H in an interstitial position in SrB2S4 (P21/c) (defect formation energy minimized over growth conditions) was studied in ML-r2SCAN with HSE06 band edges (remark: further charges may be stable), where its E_form (EF at midgap) equals 1.5 eV.

An O-site vacancy in SrSnB2O6 (R-3) was studied in an ML model of the study of a defect (r2SCAN, against HSE06's band edges) (remark: further charges may be stable), where its defect formation energy for a midgap Fermi level, minimized over the allowed atomic chemical potentials equals 2.2 eV.

As on Te's site in Ge5TeS9 (P-4) (in the growth that favours it most) was studied in ML-r2SCAN+rVV10 with HSE06 band edges (remark: further charges may be stable), where its E_form (EF at midgap) equals 0.9 eV.

Pt in an interstitial position in In2ZnAg2S5 (Cm) was studied in an ML model of the study of a defect (r2SCAN, against HSE06's band edges) (remark: further charges may be stable), where its defect formation energy for a midgap Fermi level, minimized over the allowed atomic chemical potentials equals 2.1 eV.

Within ML-r2SCAN with HSE06 band edges, a Rb-site vacancy in USc3Rb3S8 (R-3m) (defect formation energy minimized over growth conditions) (remark: further charges may be stable) is found to have an E_form (EF at midgap) of 0.1 eV.

Within ML-r2SCAN with HSE06 band edges, a P-for-Si substitution in Ga4SiO8 (C2/m) (defect formation energy minimized over growth conditions) (remark: further charges may be stable) is found to have an E_form (EF at midgap) of 0.5 eV.

Within ML-r2SCAN+rVV10 with HSE06 band edges, a native La interstitial in Cd3LaAs3 (Ama2) (defect formation energy minimized over growth conditions) (remark: further charges may be stable) is found to have an E_form (EF at midgap) of 2.7 eV.

Interstitial O in Y3Ga5O12 (Ia-3d) (in the growth that favours it most) was studied in ML-r2SCAN with HSE06 band edges (remark: further charges may be stable), where its E_form (EF at midgap) equals 3.2 eV.

Within ML-r2SCAN with HSE06 band edges, a Sc-for-Gd substitution in gadolinium hafnate (Gd2Hf2O7) (C2/m) (defect formation energy minimized over growth conditions) (remark: further charges may be stable) is found to have an E_form (EF at midgap) of 0.5 eV.

Within ML-r2SCAN with HSE06 band edges, a Li-for-Mg substitution in magnesium metastannate (MgSnO3) (I4/mcm) (defect formation energy minimized over growth conditions) (remark: further charges may be stable) is found to have an E_form (EF at midgap) of 0.9 eV.

Within ML-r2SCAN with HSE06 band edges, a Sc-for-Ba substitution in barium metagermanate (BaGeO3) (C2/c) (defect formation energy minimized over growth conditions) (remark: further charges may be stable) is found to have an E_form (EF at midgap) of 1.0 eV.

Nd on Al's site in Nd4Al2O9 (P21/c) (in the growth that favours it most) was studied in ML-r2SCAN with HSE06 band edges (remark: further charges may be stable), where its E_form (EF at midgap) equals 1.9 eV.